Surrogate-model predictions

Calculations on MgPd(100) grown on CaPtO3(010) with ML-estimated r2SCAN+rVV10 (remark: this method failed a lab check: work of separation) yield a work per unit area to separate the interface into two free surfaces of 4.31 J m⁻².
Calculations on LaCu2(0001) grown on SiO2(100) (P43212) with ML-estimated r2SCAN+rVV10 (remark: this method failed a lab check: work of separation) yield a work per unit area to separate the interface into two free surfaces of 3.4 J m⁻².
With ML-estimated r2SCAN+rVV10, we obtain for Mo3Ge(110) grown on trigonal GeO2(01-11) (remark: this method failed a lab check: work of separation) a work per unit area to separate the interface into two free surfaces of 3.08 J m⁻².
Calculations on VB(010) grown on cubic ZrO2(111) with ML-estimated r2SCAN+rVV10 (remark: this method failed a lab check: work of separation) yield a work per unit area to separate the interface into two free surfaces of 2.55 J m⁻².
With ML-estimated r2SCAN+rVV10, we obtain for tetragonal BaTiO3(110) grown on rhombohedral CuAlO2(01-12) a work per unit area to separate the interface into two free surfaces of 0.89 J m⁻².
With ML-estimated r2SCAN+rVV10, we obtain for Ti(10-10) grown on ScSi(010) a work per unit area to separate the interface into two free surfaces of 2.96 J m⁻².
With ML-estimated r2SCAN+rVV10, we obtain for TaB(111) grown on Cr3C2(001) a work per unit area to separate the interface into two free surfaces of 4.88 J m⁻².
Calculations on YbHg(110) grown on Co2B(211) with ML-estimated r2SCAN+rVV10 yield a work per unit area to separate the interface into two free surfaces of 2.75 J m⁻².
Calculations on Al(110) grown on CaCN2(11-20) with ML-estimated r2SCAN+rVV10 (remark: this method failed a lab check: work of separation) yield a work per unit area to separate the interface into two free surfaces of 0.68 J m⁻².
With ML-estimated r2SCAN+rVV10, we obtain for Fd-3m YRh2(111) on P-3m1 MgCl2(0001) (remark: this method failed a lab check: work of separation) a work per unit area to separate the interface into two free surfaces of 0.64 J m⁻².
With ML-estimated r2SCAN+rVV10, we obtain for C2 Ni5Ge3(100) on Fm-3m VN(100) a work per unit area to separate the interface into two free surfaces of 2.43 J m⁻².
With ML-estimated r2SCAN+rVV10, we obtain for HfRu(111) grown on Pb(111) a work per unit area to separate the interface into two free surfaces of 2.82 J m⁻².